Approximate values: calculated results with some random noise added.

For the sulfur impurity in a cavity of the amorphous Ti₀.₆₂(Si,Ge)0.38 overlayer at its contact with the Si₀.₅Ge₀.₅ substrate (site 3, neighbouring 2 Ti, 3 Ge and 1 Si, sample 1), the ΔSBH for electrons expected from approximate r2SCAN (VASP, relaxed) is 0.11 eV.
If approximate r2SCAN (VASP, relaxed, spin orbit: False) is used for the In-on-Si defect in atomic layer 3 (site 1, next to 4 Si atoms) of the Si/amorphous Pt₀.₅₀Si₀.₅₀ junction, sample 3, the resulting ΔSBH for electrons is 0.06 eV.
For reference, the approximate r2SCAN (VASP, relaxed, spin orbit: False) ΔSBH for electrons for the Sb-on-Si substitution with 2 Ti and 2 Si neighbours in the film of the a-Ti₀.₅₀Si₀.₅₀-on-Si contact (site 1, sample 12) is -0.10 eV.
The approximate r2SCAN (Ansatz, unrelaxed) number for the ΔSBH for electrons of the S_Si defect coordinated to 3 Ge and 1 Si at site 1 in plane 2 of Si₀.₅Ge₀.₅/a-Ti₀.₅₀(Si,Ge)0.50 junction sample 10 is about -0.23 eV.
The approximate r2SCAN (VASP, relaxed, k points: 6) ΔSBH for electrons for the B-on-Si defect in atomic layer 5 (site 2, next to 4 Si atoms) of the Si/amorphous Ti₀.₅₀Si₀.₅₀ junction, sample 20 is 1.09 eV.
For B for Si in plane 4 (site 4, with 4 Si as neighbours) at a contact of amorphous Ti0.50Si0.50 on Si, sample 14, the ΔSBH for electrons at the approximate r2SCAN (VASP, relaxed, cutoff ev: 450) level of theory is 0.6 eV.
Within the approximate r2SCAN (Ansatz, unrelaxed) approximation, the ΔSBH for electrons for the S_Si defect coordinated to 1 Ge and 3 Si at site 2 in plane 3 of Si₀.₅Ge₀.₅/a-Ti₀.₃₃(Si,Ge)0.67 junction sample 4 takes the value -0.21 eV.
